amorphous ZnO-B2O3-SiO2 (molar ratio 79.1:16.3:4.7) by ML-r2SCAN+rVV10 (remark: a learned potential made the glass) → dens. 4.47 g/cc
amorphous Nb39Sn39Ta22 oxide by ML-r2SCAN+rVV10 (remark: a learned potential made the glass) → dens. 5.89 g/cc
melt-quenched amorphous Si35.7Al4.9O20.8N38.6 by ML-r2SCAN+rVV10 (remark: a learned potential made the glass) → dens. 2.90 g/cc
amorphous Sb34As25Se41 by ML-r2SCAN+rVV10 (remark: a learned potential made the glass) → dens. 5.22 g/cc
amorphous Si0.52La0.4Zr0.08O1.67N0.09 by ML-r2SCAN+rVV10 (remark: a learned potential made the glass) → dens. 4.49 g/cc
amorphous Al2O3-ZrO2-Ta2O5 (molar ratio 29:47.3:23.7) by ML-r2SCAN+rVV10 (remark: a learned potential made the glass) → dens. 5.75 g/cc
amorphous In2O3-SiO2-Al2O3 (molar ratio 39.3:51.9:8.9) by ML-r2SCAN+rVV10 (remark: a learned potential made the glass) → dens. 4.85 g/cc
amorphous SnO2-MgO-Y2O3-ZnO (molar ratio 57.1:24.2:9.9:8.8) by ML-r2SCAN+rVV10 (remark: a learned potential made the glass) → dens. 5.75 g/cc
amorphous S58Sb28Te14 by ML-r2SCAN+rVV10 (remark: a learned potential made the glass) → dens. 4.15 g/cc
amorphous Mo26B60N11Si3 by ML-r²SCAN (remark: a learned potential made the glass) → dens. 6.45 g/cc
amorphous Mo69B31 oxide by ML-r2SCAN+rVV10 (remark: a learned potential made the glass) → dens. 4.02 g/cc
amorphous Ta39S38Te23 by ML-r2SCAN+rVV10 (remark: a learned potential made the glass) → dens. 8.40 g/cc
amorphous S48Ta48Ge4 by ML-r2SCAN+rVV10 (remark: a learned potential made the glass) → dens. 10.05 g/cc
amorphous Te59Se30Ge11 by ML-r2SCAN+rVV10 (remark: a learned potential made the glass) → dens. 5.19 g/cc
amorphous N61La39 oxide by ML-r2SCAN+rVV10 (remark: a learned potential made the glass) → dens. 4.81 g/cc
amorphous B47Cu24Zr21Y8 by ML-r²SCAN (remark: a learned potential made the glass) → dens. 6.10 g/cc
amorphous Si73B27 oxynitride with 46% N by ML-r2SCAN+rVV10 (remark: a learned potential made the glass) → dens. 2.47 g/cc
amorphous Te39Se32Ge29 by ML-r2SCAN+rVV10 (remark: a learned potential made the glass) → dens. 4.87 g/cc
amorphous Co62Li31Hf7 oxide by ML-r2SCAN+rVV10 (remark: a learned potential made the glass) → dens. 5.25 g/cc
amorphous Sn20S49Ta31 by ML-r2SCAN+rVV10 (remark: a learned potential made the glass) → dens. 7.53 g/cc
amorphous TiO2-SiO2-CaO (molar ratio 53:31:16) by ML-r2SCAN+rVV10 (remark: a learned potential made the glass) → dens. 3.23 g/cc
amorphous WO3/Al2O3-doped ZnO (10.7 mol% WO3 and 7 mol% Al2O3) by ML-r2SCAN+rVV10 (remark: a learned potential made the glass) → dens. 5.58 g/cc
amorphous SiO2-K2O-TiO2 (molar ratio 79.8:9.3:10.9) by ML-r2SCAN+rVV10 (remark: a learned potential made the glass) → dens. 2.30 g/cc
amorphous ZrO2-Nb2O5-SiO2 (molar ratio 67.4:14.3:18.3) by ML-r2SCAN+rVV10 (remark: a learned potential made the glass) → dens. 4.76 g/cc
amorphous Si52Al35P13 oxide by ML-r2SCAN+rVV10 (remark: a learned potential made the glass) → dens. 2.40 g/cc
amorphous Ge66Hf19Zr15 oxide by ML-r2SCAN+rVV10 (remark: a learned potential made the glass) → dens. 5.12 g/cc
amorphous GeO2-TeO2-HfO2 (35 mol% TeO2 and 22 mol% HfO2, balance GeO2) by ML-r2SCAN+rVV10 (remark: a learned potential made the glass) → dens. 5.56 g/cc
amorphous B25Ni75 by ML-r²SCAN (remark: a learned potential made the glass) → dens. 8.25 g/cc
amorphous Ni66Si29Al5 by ML-r²SCAN (remark: a learned potential made the glass) → dens. 7.23 g/cc
melt-quenched amorphous B14.1Si13.3Al11.7O51.7N9.1 by ML-r2SCAN+rVV10 (remark: a learned potential made the glass) → dens. 2.38 g/cc
amorphous In2O3-Sc2O3-ZnO (molar ratio 64.8:20.4:14.8) by ML-r2SCAN+rVV10 (remark: a learned potential made the glass) → dens. 6.20 g/cc
amorphous Ga2O3-SiO2-B2O3 (molar ratio 35.3:56.1:8.6) by ML-r2SCAN+rVV10 (remark: a learned potential made the glass) → dens. 3.39 g/cc